# Predictions of a model fitted to DFT for known or invented materials

CuS2 [Pa-3], (110) surface / ML-r2SCAN+rVV10 / workfunction: 5.55 eV
F₄Sn₃N [P6₃/mmc, #194], (112̄2)-oriented surface / ML-r2SCAN / workfunction: 4.46 eV
Zn₆Ga₂Cu₃Ni [Fd3̄m, #227] / ML-r2SCAN / elastic shear modulus: 52 GPa
Sc₂CoIr₃Si₄ [P4̄m2, #115] / ML-r2SCAN / elastic shear modulus: 56 GPa
amorphous Zr34Ta32Al30Si4 oxide / ML-r2SCAN+rVV10 (remark: a learned potential made the glass) / density: 5.75 g/cm^3
Li₅ScO₄ [P2/m, #10] / ML-r2SCAN / effective mass (holes): 1.97 mₑ
monoclinic V₂O₅ (001) covered by cubic SrO (100), lattice match 2 / ML-r2SCAN+rVV10 with HSE06 band edges / VBO (SrO relative to V₂O₅): 1.65 eV
AgZn/6H-SiC (0001̄) Schottky contact / ML-r2SCAN with HSE06 band edges (remark: this method failed a lab check) / n-type Schottky barrier: 2.59 eV
rhombohedral BiAlO₃ (112̄0) on top of monoclinic As₂Se₃ (010) / ML-r2SCAN+rVV10 (remark: this method failed a lab check) / interface separation energy: 0.46 J m-2
TlVP₂S₆ [P2/c, #13], neutral S vacancy (Vac_S), S-rich / ML-r2SCAN+rVV10 / formation energy E_f: 0.94 eV
ZrNi₂Ga/BAs (001) Schottky contact / ML-r2SCAN with HSE06 band edges (remark: this method failed a lab check) / n-type Schottky barrier: 1.27 eV
amorphous TaMgOxNy (Ta:Mg = 79:21, O:N = 60:40) / ML-r2SCAN (remark: a learned potential made the glass) / estimated energy gap including band tails: 2.52 eV